# Values estimated by a neural network for possibly hypothetical materials (not simulated directly)

Task: estimate the ML-r2SCAN+rVV10 result for amorphous AsSbS (atomic ratio As:Sb:S = 30:37:33) (remark: a learned potential made the glass).
Answer: tensile modulus 24.8 GPa

Task: estimate the ML-r2SCAN+rVV10 result for amorphous AsSbSe (atomic ratio As:Sb:Se = 13:40:47) (remark: a learned potential made the glass).
Answer: tensile modulus 20.9 GPa

Q: What does ML-r2SCAN+rVV10 give for amorphous Te–B–Nb–O (21.1 at.% Te, 6.7 at.% B, 5.7 at.% Nb and 66.5 at.% O) (remark: a learned potential made the glass)?
A: The tensile modulus is 50.9 GPa.

Q: What does ML-r2SCAN+rVV10 give for amorphous Ga–Si–Ta–O (33.7 at.% Ga, 3.5 at.% Si, 1.5 at.% Ta and 61.3 at.% O) (remark: a learned potential made the glass)?
A: The tensile modulus is 108 GPa.

Q: What does ML-r2SCAN+rVV10 give for amorphous WHfSbSe (atomic ratio W:Hf:Sb:Se = 33:20:13:34) (remark: a learned potential made the glass)?
A: The tensile modulus is 75 GPa.

Q: What does ML-r2SCAN+rVV10 give for amorphous Ti–Si–Ba–O–N (19.2 at.% Ti, 11.7 at.% Si, 10.8 at.% Ba, 29.7 at.% O and 28.6 at.% N) (remark: a learned potential made the glass)?
A: The tensile modulus is 93 GPa.

Task: estimate the ML-r2SCAN+rVV10 result for amorphous Si78Ga22 oxide (remark: a learned potential made the glass).
Answer: tensile modulus 64 GPa

Task: estimate the ML-r2SCAN+rVV10 result for amorphous AlNO (atomic ratio Al:N:O = 68:26:6, density 2.577 g/cm³) (remark: a learned potential made the glass).
Answer: tensile modulus 175 GPa

Task: estimate the ML-r2SCAN+rVV10 result for amorphous Si–Sc–O–N (31.6 at.% Si, 6 at.% Sc, 42.4 at.% O and 19.9 at.% N) (remark: a learned potential made the glass).
Answer: tensile modulus 119 GPa

Task: estimate the ML-r2SCAN+rVV10 result for amorphous As17Te34Ge22Se27 (remark: a learned potential made the glass).
Answer: tensile modulus 19.2 GPa

Q: What does ML-r2SCAN+rVV10 give for amorphous Hf67H33 at 2.080 g/cm³ (remark: a learned potential made the glass)?
A: The tensile modulus is 108 GPa.

Q: What does ML-r2SCAN+rVV10 give for amorphous SiB0.12C2.88 (density 2.153 g/cm³) (remark: a learned potential made the glass)?
A: The tensile modulus is 173 GPa.

Q: What does ML-r²SCAN give for Ti7WP2 glass (remark: a learned potential made the glass; the modulus is about 15% above a fully relaxed glass's)?
A: The tensile modulus is 143 GPa.

Task: estimate the ML-r2SCAN+rVV10 result for amorphous Si–Ca–La–O (22.4 at.% Si, 9 at.% Ca, 6 at.% La and 62.7 at.% O) (remark: a learned potential made the glass).
Answer: tensile modulus 72 GPa

Task: estimate the ML-r2SCAN+rVV10 result for amorphous Si84Zn16 oxide (remark: a learned potential made the glass).
Answer: tensile modulus 61 GPa

Task: estimate the ML-r2SCAN+rVV10 result for amorphous GeSeS (atomic ratio Ge:Se:S = 30:47:23) (remark: a learned potential made the glass).
Answer: tensile modulus 14.0 GPa

Q: What does ML-r2SCAN+rVV10 give for amorphous GeTeSe (atomic ratio Ge:Te:Se = 12:35:53) (remark: a learned potential made the glass)?
A: The tensile modulus is 15.9 GPa.

Q: What does ML-r2SCAN+rVV10 give for amorphous Ti–La–Zr–O (28.8 at.% Ti, 3 at.% La, 2 at.% Zr and 66.2 at.% O) (remark: a learned potential made the glass)?
A: The tensile modulus is 120 GPa.

Task: estimate the ML-r2SCAN+rVV10 result for amorphous Mg79Ta21 oxide (remark: a learned potential made the glass).
Answer: tensile modulus 124 GPa

Task: estimate the ML-r2SCAN+rVV10 result for amorphous La–Te–O (24.3 at.% La, 13.1 at.% Te and 62.6 at.% O) (remark: a learned potential made the glass).
Answer: tensile modulus 57 GPa

Q: What does ML-r2SCAN+rVV10 give for amorphous Sn–Si–W–O (18.9 at.% Sn, 11.4 at.% Si, 2.3 at.% W and 67.4 at.% O) (remark: a learned potential made the glass)?
A: The tensile modulus is 84 GPa.

Q: What does ML-r²SCAN give for amorphous Fe38La24W26Zr12 (remark: a learned potential made the glass; the modulus is about 15% above a fully relaxed glass's)?
A: The tensile modulus is 62 GPa.

Task: estimate the ML-r2SCAN+rVV10 result for amorphous Si–Al–Ti–Sr–O (13.4 at.% Si, 8.6 at.% Al, 7.8 at.% Ti, 7.4 at.% Sr and 62.8 at.% O) (remark: a learned potential made the glass).
Answer: tensile modulus 76 GPa

Q: What does ML-r2SCAN+rVV10 give for amorphous Si–Sr–B–O (25.6 at.% Si, 8.8 at.% Sr, 2.2 at.% B and 63.4 at.% O) (remark: a learned potential made the glass)?
A: The tensile modulus is 59 GPa.

Task: estimate the ML-r2SCAN+rVV10 result for amorphous Hf–B–O–N (24.2 at.% Hf, 16.8 at.% B, 29.5 at.% O and 29.5 at.% N) (remark: a learned potential made the glass).
Answer: tensile modulus 139 GPa

Task: estimate the ML-r2SCAN+rVV10 result for amorphous Zr71N29 at 1.775 g/cm³ (remark: a learned potential made the glass).
Answer: tensile modulus 114 GPa

Q: What does ML-r2SCAN+rVV10 give for amorphous Si8Ge7Te66Se19 (remark: a learned potential made the glass)?
A: The tensile modulus is 17.4 GPa.

Task: estimate the ML-r2SCAN+rVV10 result for amorphous Y67Si33 oxide (remark: a learned potential made the glass).
Answer: tensile modulus 102 GPa

Q: What does ML-r2SCAN+rVV10 give for amorphous SrAsSe (atomic ratio Sr:As:Se = 34:30:36) (remark: a learned potential made the glass)?
A: The tensile modulus is 31.7 GPa.

Q: What does ML-r2SCAN+rVV10 give for amorphous Hf–P–In–O (21.5 at.% Hf, 7.8 at.% P, 3.3 at.% In and 67.4 at.% O) (remark: a learned potential made the glass)?
A: The tensile modulus is 108 GPa.

Q: What does ML-r2SCAN+rVV10 give for amorphous Sn–Ga–Zn–O (14.3 at.% Sn, 12.7 at.% Ga, 12.7 at.% Zn and 60.3 at.% O) (remark: a learned potential made the glass)?
A: The tensile modulus is 116 GPa.

Q: What does ML-r2SCAN+rVV10 give for amorphous TiSeS (atomic ratio Ti:Se:S = 51:38:11) (remark: a learned potential made the glass)?
A: The tensile modulus is 84 GPa.